Surrogate-model predictions

| Compound | Method | Remark | Separation work [J/m2] |
|---|---|---|---|
| TiAlN2 (001) [rock salt (100)] on a monoclinic alumina (100) substrate | surrogate r2SCAN+rVV10 | this method failed a lab check: work of separation | 2.9 |
| α-W (100) on a CaCd2Sb2 (0001) substrate | surrogate r2SCAN+rVV10 | this method failed a lab check: work of separation | 2.6 |
| hexagonal gallium nitride (10-10) on a distrontium germanide (100) substrate | surrogate r2SCAN+rVV10 | - | 1.6 |
| Fm-3m GdSb(100) on P4/mmm NbRu(101) | surrogate r2SCAN+rVV10 | - | 2.8 |
| Cmcm VB(010) on P63mc MoN(10-11) | surrogate r2SCAN+rVV10 | - | 4.9 |
| LaNi2 (110) on a Ta3AlC2 (0001) substrate | surrogate r2SCAN+rVV10 | - | 3.9 |
| molybdenum monocarbide (10-10) on a Mn2Au (001) substrate | surrogate r2SCAN+rVV10 | - | 4 |
| Ti2AlC (0001) on a NiSi3P4 (102) substrate | surrogate r2SCAN+rVV10 | this method failed a lab check: work of separation | 3.7 |